Estimates for ideal, clean interfaces

Compound, Method, Remark, Work of separation [J/m²]
P4/nmm TaMoN(001) on P-3m1 Ni2In3(01-11), estimated r²SCAN+rVV10, -, 1.65
P4/nmm PbClF(001) on P63/mmc WSe2(0001), estimated r²SCAN+rVV10, -, 0.26
Pnma MoO3 (100) deposited on I-42d CuBSe2 (101), estimated r²SCAN+rVV10, -, 0.55
Pb (111) deposited on PbWO4 (001), estimated r²SCAN+rVV10, this method failed a lab check: a work of adhesion's change between two substrates, 0.47
Fd-3m SrPd2 (100) deposited on I4/mcm Ni2B (101), estimated r²SCAN+rVV10, -, 2.77
P6_3/mmc Ho (10-10) deposited on R-3 ScCl3 (0001), estimated r²SCAN+rVV10, this method failed a lab check: work of separation, 0.6
Pnma Ca2Sn(100) on P2/c InTaO4(010), estimated r²SCAN+rVV10, -, 1.6
Pnma SrNbO3 (010) deposited on Im-3m Li (100), estimated r²SCAN+rVV10, -, 1.25
Pm-3m TbZn (110) deposited on C2/m TiO (20-1), estimated r²SCAN+rVV10, -, 2.29
Sc(0001) on W-ended W2B(001) (CuAl2 structure), estimated r²SCAN+rVV10, "this method has passed no lab check, and failed one on pairs that react", 4.54
Fm-3m SrS (100) deposited on P-3m1 MgCl2 (0001), estimated r²SCAN+rVV10, -, 0.21
Cmcm TiSi2 (021) deposited on P6/mmm MgB2 (10-11), estimated r²SCAN+rVV10, -, 2.37
R-3c Al2O3 (0001) deposited on P6_3mc CdBr2 (0001), estimated r²SCAN+rVV10, -, 0.34
Pd(001) on In2O3(11−20) (corundum structure), estimated r²SCAN+rVV10, this method failed a lab check: a work of adhesion's change between two substrates, 1.65
R-3m CuRhO2(10-11) on P42/mnm MgF2(100), estimated r²SCAN+rVV10, -, 1.08
P-6m2 TaN (11-20) deposited on Pm-3m HfRu (110), estimated r²SCAN+rVV10, -, 3.81